Neural-network predictions (not simulated directly):

Calculations on a-Si₄₃Ga₂₁Se₃₆ with ML-r2SCAN+rVV10 (remark: a learned potential made the glass) yield a gravimetric density of 3.9 g/cc.
With ML-r2SCAN, we obtain for SnCu₂Te₃ (No. 44) a G of 23 GPa.
With ML-r2SCAN, we obtain for Rh₅Ho₃Se (No. 139) a compression modulus of 132 GPa.
With ML-r2SCAN, we obtain for TaCeTi₂N₂ (No. 186) a predicted E_g of 0.0 eV.
Calculations on the (0001) surface of Ta4SnC2As (P-6m2) with ML-r2SCAN yield a work function φ of 5.2 eV.
With ML-r2SCAN+rVV10, we obtain for Cmcm SrSn(001) on I41/a CaWO4(101) (remark: this method failed a lab check) an interface separation energy of 0.8 J/m2.
With ML-HSE06+D3, we obtain for CuLi₃Ta₂Te₃ (No. 12) a formation energy from the elements of -0.5 eV per atom.
Calculations on Mn₆PuKSiO₁₈ (No. 1) with ML-r2SCAN yield a CBM effective mass of 11 m_e.